Surrogate-model predictions

Q: What does ML-estimated hybrid DFT (HSE06) give for the zinc-phosphorus pair (Zn_Si–P_Si) in α-quartz O₂Si (remark: shallow levels aren't counted)?
A: The transition level below conduction band (+1/0) is 6.92 eV.